Estimates from a network trained on simulations:

Cu1 Mg3 Ni3 O10 U1 (space group P2₁) / ML-DFT (r2SCAN) / maximum local moment m_max: 1.59 μB
C3 Co4 (space group C2/m) / ML-DFT (r2SCAN) / FM stabilisation energy against the most favourable competing order: -8 meV per magnetic atom